Surrogate-model predictions

Crystal; Theory; Remark; Work of separation [J/m^2]
cubic BaSnO₃(100)/fluorite ThO₂(111) stack; ML-predicted r2SCAN+rVV10; -; 1.12
α-Ti₃AlC₂(0001)/rhombohedral Ti₈C₅(0001) stack; ML-predicted r2SCAN+rVV10; -; 5.41
hexagonal Nd(0001)/monoclinic ZrTe₃(001) stack; ML-predicted r2SCAN+rVV10; -; 1.83
tetragonal CoGa₃(111)/rhombohedral ZnGeO₃(0001) stack; ML-predicted r2SCAN+rVV10; this method failed a lab check: work of separation; 1.28
D022 NbGa₃(101)/orthorhombic BaCl₂(001) stack; ML-predicted r2SCAN+rVV10; this method failed a lab check: work of separation; 0.54
hexagonal Cd(0001)/chalcopyrite CuAlTe₂(001) stack; ML-predicted r2SCAN+rVV10; this method failed a lab check: work of separation; 0.36
fcc Pt(111)/cubic Ba₃SnO(100) stack; ML-predicted r2SCAN+rVV10; -; 2.66
hexagonal Hf(10-11)/hexagonal Mg(10-11) stack; ML-predicted r2SCAN+rVV10; -; 2.76
Fm-3m ThSe(100) on Cmcm TaB(001); ML-predicted r2SCAN+rVV10; -; 3.05
Cu₃Au(111) on top of Mo-terminated SrMoO₃(001); ML-predicted r2SCAN+rVV10; this method has passed no lab check, and failed one on pairs that react; 1.63
L12 NbRh₃(100)/cubic ZrRh₃(110) stack; ML-predicted r2SCAN+rVV10; -; 4.66
pyrite-type CuS₂(100)/orthorhombic FeAl₃Si₂(001) stack; ML-predicted r2SCAN+rVV10; -; 3.3
rhombohedral NaHF₂(01-12)/anti-Ruddlesden–Popper Ca₄Bi₂O(001) stack; ML-predicted r2SCAN+rVV10; -; 0.57
WC-type MoP(10-11)/hexagonal Y₅Ge₃(10-10) stack; ML-predicted r2SCAN+rVV10; -; 3.39
tetragonal Ta₂B(001)/hexagonal WS₂(0001) stack; ML-predicted r2SCAN+rVV10; this method failed a lab check: work of separation; 1.36
Pb(001) on top of Ta-terminated tungsten carbide-type TaN(0001); ML-predicted r2SCAN+rVV10; this method has passed no lab check, and failed one on pairs that react; 2.68